ML-HSE06 predicts that the bismuth titanium oxide Bi$_2$TiO$_5$ (Pnma) has an ε$_∞$ of 5.1.
ML-HSE06 predicts that the strontium yttrium oxide SrY$_{15}$O$_{24}$ (C2) has a predicted E$_g$ of 0.1 eV.
ML-r2SCAN predicts that a (001)-oriented surface of gold zinc germanide Au$_6$ZnGe$_2$ (C2/m) has a WF of 4.7 eV.
ML-r2SCAN gives the lithium titanium vanadium oxide Li$_3$TiV$_2$O$_6$ (C2/m) an enthalpy of formation of -2.7 eV atom⁻¹.
ML-r²SCAN+rVV10 gives a-Ge$_{15}$Sn$_{16}$Te$_{69}$ (remark: a learned potential made the glass) a formation energy of 0.0 eV atom⁻¹.
ML-r²SCAN+rVV10 predicts that the thallium terbium selenide TlTbSe$_2$ (Cc) has a modulus of rigidity (G) of 24 GPa.
ML-r2SCAN predicts that CsF$_2$Ge$_2$I$_7$Si (Cmcm) has a bulk modulus of 9 GPa.
ML-r²SCAN+U and PBEsol+U predicts that the europium strontium cobalt oxide EuSr$_3$Co$_4$O$_{12}$ (P1) has a static k value of 21.
ML-HSE06 + SOC gives In0.5625Al0.125Ga0.3125Sb/CdSe on InP(110) (remark: this method failed a lab check) an E$_c$(CdSe) - E$_c$(In$_{0.5625}$Al$_{0.125}$Ga$_{0.3125}$Sb) of -0.5 eV.
ML-r²SCAN with hybrid band edges gives a-Hf$_{0.9}$Ti$_{0.1}$O$_2$ in contact with 4H-SiC (remark: a learned potential made the glass; this method failed a lab check) a conduction band offset (Hf$_{0.9}$Ti$_{0.1}$O$_2$ relative to 4H-SiC) of 0.5 eV.
ML-r2SCAN gives a neutral Sn vacancy in Ti10Sn4As3P (Cmce) (Sn-rich) an E$_{form}$ of 2.7 eV.
ML-r2SCAN predicts that Mg$_2$O$_3$Se$_2$Tm$_2$ (P2$_1$) has a bulk modulus of 93 GPa.